{"compound": "Sc6NS2", "space_group": "P2_1/c", "system": "neutral N-site vacancy, N-rich", "method": "ML-r²SCAN", "formation enthalpy [eV]": 4.33}
{"compound": "Lu3Ti5BiO", "space_group": "P-62m", "system": "neutral Bi-site vacancy, Bi-rich", "method": "ML-r²SCAN", "formation enthalpy [eV]": 3.63}
{"compound": "Sr6Ge", "space_group": "P-62m", "system": "neutral Ge-site vacancy, Ge-rich", "method": "ML-r²SCAN", "formation enthalpy [eV]": 1.93}
{"compound": "Nd2ThAs3", "space_group": "Immm", "system": "neutral Th-site vacancy, Th-rich", "method": "ML-r2SCAN+rVV10", "formation enthalpy [eV]": 4.23}
{"compound": "Sr2NiO3", "space_group": "P2_1/c", "system": "neutral O-site vacancy, O-rich", "method": "ML-r2SCAN+rVV10", "formation enthalpy [eV]": 4.45}
{"compound": "Sc5Al2As", "space_group": "I4/mcm", "system": "neutral Al-site vacancy, Al-rich", "method": "ML-r²SCAN", "formation enthalpy [eV]": 2.27}
{"compound": "Ni3V2O8", "space_group": "P2_1/c", "system": "neutral O-site vacancy, O-rich", "method": "ML-r²SCAN", "formation enthalpy [eV]": 4.45}
{"compound": "Zn5OSe4", "space_group": "I-4m2", "system": "neutral Zn-site vacancy, Zn-rich", "method": "ML-r²SCAN", "formation enthalpy [eV]": 3.13}
{"compound": "Cu6ZrO8", "space_group": "Fm-3m", "system": "neutral O-site vacancy, O-rich", "method": "ML-r²SCAN", "formation enthalpy [eV]": 2.60}
{"compound": "CeFeBe", "space_group": "Imma", "system": "neutral Be-site vacancy, Be-rich", "method": "ML-r²SCAN", "formation enthalpy [eV]": 1.07}
{"compound": "Dy2AlGe", "space_group": "Amm2", "system": "neutral Al-site vacancy, Al-rich", "method": "ML-r²SCAN", "formation enthalpy [eV]": 1.95}
{"compound": "Zr3Ti2Sb3N", "space_group": "P6_3/mcm", "system": "neutral Sb-site vacancy, Sb-rich", "method": "ML-r²SCAN", "formation enthalpy [eV]": 2.12}
{"compound": "Ti3Ru4Al", "space_group": "Amm2", "system": "neutral Ti-site vacancy, Ti-rich", "method": "ML-r²SCAN", "formation enthalpy [eV]": 4.24}
{"compound": "La5CoAl2", "space_group": "Pbam", "system": "neutral Co-site vacancy, Co-rich", "method": "ML-r²SCAN", "formation enthalpy [eV]": 0.64}
{"compound": "Y2ErTm3MnRu2", "space_group": "C2/c", "system": "neutral Tm-site vacancy, Tm-rich", "method": "ML-r²SCAN", "formation enthalpy [eV]": 2.47}
{"compound": "CaMg3Ag2", "space_group": "P6_3/mmc", "system": "neutral Ca-site vacancy, Ca-rich", "method": "ML-r²SCAN", "formation enthalpy [eV]": 1.94}
{"compound": "Ca3SrTi4O12", "space_group": "I4mm", "system": "neutral Sr vacancy, Sr-rich", "method": "ML-r²SCAN", "formation enthalpy [eV]": 9.61}
{"compound": "NaTiCl2F2", "space_group": "C2/c", "system": "neutral Ti vacancy, Ti-rich", "method": "ML-r2SCAN+U", "formation enthalpy [eV]": 6.02}
{"compound": "Be5Te3S2", "space_group": "I-4m2", "system": "neutral S vacancy, S-rich", "method": "ML-r²SCAN", "formation enthalpy [eV]": 5.17}
{"compound": "RbIn2B2Sb3Te2", "space_group": "P-4m2", "system": "neutral Te-site vacancy, Te-rich", "method": "ML-r2SCAN+rVV10", "formation enthalpy [eV]": 2.63}
{"compound": "SnO2", "space_group": "C2/m", "system": "neutral O-site vacancy, O-rich", "method": "ML-r2SCAN+rVV10", "formation enthalpy [eV]": 4.10}
{"compound": "Ba2GdCl7", "space_group": "P2_1/c", "system": "neutral Ba-site vacancy, Ba-rich", "method": "ML-r2SCAN+rVV10", "formation enthalpy [eV]": 11.05}
{"compound": "MgZnNiPtS4", "space_group": "P1", "system": "neutral S-site vacancy, S-rich", "method": "ML-HSE06+D3", "formation enthalpy [eV]": 2.79}
{"compound": "MnNi8Fe3Nb3", "space_group": "P4/mmm", "system": "neutral Nb-site vacancy, Nb-rich", "method": "ML-r²SCAN", "formation enthalpy [eV]": 2.07}